Formula & Symmetry & System & Theory & Lattice thermal conductivity along [001] [W m⁻¹ K⁻¹] \\
\hline
ordered InAs$_{0.8}$P$_{0.2}$ & I$\bar{4}$ & at 300 K & ML-r²SCAN & 23.2 \\
cobalt chloride (CoCl$_{2}$) & R$\bar{3}$m & at 300 K & ML-r²SCAN+U+rVV10 & 1.21 \\
rubidium calcium antimonide (RbCaSb) & P4/nmm & at 300 K & ML-r²SCAN+rVV10 & 1.00 \\
copper molybdenum oxide (Cu$_{3}$MoO$_{6}$) & R3c & at 300 K & ML-r²SCAN & 1.37 \\
ScAgTeSe & Cmm2 & at 300 K & ML-r²SCAN+rVV10 & 0.82 \\
ZnNiP2O7 & P-1 & at 300 K & ML-r²SCAN+U & 3.8 \\
BaV$_{2}$Cr$_{2}$CoO$_{10}$ & P$\bar{1}$ & at 300 K & ML-r²SCAN+U & 4.0 \\
silver tungsten oxide (AgWO$_{4}$) & P2$_{1}$/c & at 300 K & ML-r²SCAN & 4.8 \\
beryllium zinc tin arsenide (BeZnSn$_{2}$As$_{4}$) & I$\bar{4}$ & at 300 K & ML-r²SCAN+rVV10 & 17.3 \\
strontium aluminum nitride (Sr$_{3}$AlN$_{3}$) & P2$_{1}$/c & at 300 K & ML-r²SCAN & 2.12 \\
CsV2AsO8 & P-3 & at 300 K & ML-r²SCAN & 0.94 \\
C$_{15}$H$_{18}$Cl$_{2}$O & C2 & at 300 K & ML-r²SCAN+rVV10 & 1.27 \\
Sr2EuTaO6 & Cmcm & at 300 K & ML-r²SCAN & 2.86 \\
Ca$_{2}$YSbO$_{6}$ & P2$_{1}$/c & at 300 K & ML-r²SCAN & 3.6 \\
Na$_{4}$BeAlSi$_{4}$O$_{12}$Br & I$\bar{4}$ & at 300 K & ML-r²SCAN & 2.76 \\
Ni$_{2}$As$_{2}$O$_{7}$ & C2/m & at 300 K & ML-r²SCAN+U & 4.4 \\